Surrogate-model predictions for known or invented materials.

1. film of BaNiO₃(10-10) on AcCl₃(10-10): ML-r²SCAN+rVV10 (remark: this method failed a lab check) work of separation 0.47 J m-2
2. film of t-HfO₂(101) on AlSb(111)B: ML-r²SCAN+rVV10 (remark: this method failed a lab check) work of separation 1.04 J m-2
3. film of Ga₄GeO₈(001) on Mg(0001): ML-r²SCAN+rVV10 (remark: this method failed a lab check) work of separation 2.16 J m-2
4. film of Nb₂O₅(100) on Ge(110), lattice match 2: ML-r²SCAN+rVV10 (remark: this method failed a lab check) work of separation 0.74 J m-2
5. film of BP(110) on HfN(100): ML-r²SCAN+rVV10 (remark: this method failed a lab check) work of separation 2.20 J m-2
6. film of CaCl₂(100) on hexagonal CdSe(10-10): ML-r²SCAN+rVV10 (remark: this method failed a lab check) work of separation 0.40 J m-2
7. film of SrBi₂Ta₂O₉(100) on GaP(100), lattice match 2: ML-r²SCAN+rVV10 (remark: this method failed a lab check) work of separation 2.01 J m-2
8. Fm-3m Rh(100) on I4/mmm BaO2(001): ML-r²SCAN+rVV10 (remark: this method failed a lab check) work of separation 2.01 J m-2
9. film of MnPt(110) on SiSe₂(010): ML-r²SCAN+rVV10 (remark: this method failed a lab check) work of separation 0.91 J m-2
10. film of Cu₂WS₄(001) on BaAgP(0001): ML-r²SCAN+rVV10 (remark: this method failed a lab check) work of separation 0.63 J m-2
11. F-43m TiPtSn(110) on P42/nmc ZrO2(001): ML-r²SCAN+rVV10 (remark: this method failed a lab check) work of separation 1.65 J m-2
12. film of Hf(0001) on MgB₄(001), lattice match 3: ML-r²SCAN+rVV10 (remark: this method failed a lab check) work of separation 3.98 J m-2
13. film of Ti₃InN(100) on MgS(100): ML-r²SCAN+rVV10 (remark: this method failed a lab check) work of separation 1.42 J m-2
14. film of WC(10-11) on LiRhO₂(0001): ML-r²SCAN+rVV10 (remark: this method failed a lab check) work of separation 2.17 J m-2
15. film of ThCu₂P₂(0001) on RuAl₂(111): ML-r²SCAN+rVV10 (remark: this method failed a lab check) work of separation 1.92 J m-2
16. P3121 Te(10-10) on F-43m TbNiSb(110): ML-r²SCAN+rVV10 (remark: this method failed a lab check) work of separation 1.46 J m-2